# Properties predicted by machine learning for real and hypothetical materials

- orthorhombic Al2 Cu1 Zn1 in Pmma, orthorhombic: ML-DFT (r2SCAN) interband contribution to ε$_{2}$ at 2 eV 35.1
- tetragonal Ba1 K1 O4 U1 in I4mm, tetragonal: ML-r2SCAN+U maximum spin moment within an atomic sphere 0.88 μB